Learned estimates of DFT results (not calculations).

Calculations on Ca₂Ni₁₂Se₇O₇ in P4/mbm with ML-r²SCAN+U yield a G of 38 GPa. With ML-r2SCAN meta-GGA, we obtain for La₂Pt₄GaSb₃ in P4̄m2 a G of 31 GPa. Calculations on BaSrFe₂O₅ in P4/mmm with ML-r2SCAN meta-GGA yield a G of 70 GPa. With ML-r2SCAN meta-GGA, we obtain for La₂PdPt₃Si₄ in P4̄m2 a G of 59 GPa.